Machine-learning estimates, not calculations

* h-BN [P63/mmc], interstitial Be next to interstitial Co: ML-estimated hybrid DFT (HSE06) pair binding energy (neutral pair from neutral constituents, positive = bound) 0.87 eV
* ferroelectric orthorhombic HfO2, pair made of oxygen-site tellurium and hafnium-site beryllium (Te_O–Be_Hf): ML-predicted hybrid DFT (HSE06) pair binding energy (Be_Hf⁰ + Te_O⁴⁺ → (Be_Hf-Te_O)⁴⁺, positive = bound) 5.43 eV
* diamond cubic Si, pair made of interstitial sodium and tellurium at a substitutional site (Na_i–Te_Si): ML-hybrid DFT (HSE06) pair binding energy (neutral pair from neutral constituents, positive = bound) 0.41 eV
* 3C-SiC, diffusion of silicon-site hydrogen via silicon vacancies, -2 charge state: ML-predicted DFT (r2SCAN) migration barrier 4.45 eV